Rough figures, taken from calculations and perturbed at random

Crystal  Symmetry  Case  Functional  Remark  Result
wurtzite AlN  -  Ca_Al-Sc_Al pair  approximate HSE06  -  0/-1 level relative to the VBM 1.38 eV
polar orthorhombic HfO2  Pca21  F_O-Y_Hf pair  approximate HSE06  -  0/-2 ionization level above the VBM 5.44 eV
4H-SiC  P63mc  nearest-neighbour pair of H at an interstitial site and N occupying one C site  approximate HSE06  -  position of the +2/0 level above the VBM 1.64 eV
cubic In2O3  -  1NN complex of the Al-on-In substitution with the Al_In substitutional defect  approximate HSE06  -  transition level above valence band (+1/0) 1.11 eV
corundum (Al2O3)  -  1NN complex of the O monovacancy with the La-on-Al substitution  approximate HSE06  a lower state of La_Al–v_O(+3) may be missing  +3/+2 level relative to the VBM 0.29 eV
monoclinic ZrO2  P21/c  Mg on Zr's site next to Si on Zr's site  approximate HSE06  the host may rearrange around Mg_Zr–Si_Zr(+1); a lower state of Mg_Zr–Si_Zr(+1) may be missing; the host may rearrange around Mg_Zr–Si_Zr(0)  thermodynamic +1/0 level above the valence band 0.91 eV
β-Ga2O3  -  nearest-neighbor pair of an O vacancy and Ge replacing a Ga atom  approximate HSE06  Ge_Ga–v_O(+3) has rearranged away from the named sites  transition level above valence band (+3/+1) 1.79 eV
rutile SnO2  -  first-neighbour pair formed by a single Ga atom replacing Sn and the O vacancy  approximate HSE06  at or just beyond a band edge in HSE06  thermodynamic +1/0 level above the valence band 2.31 eV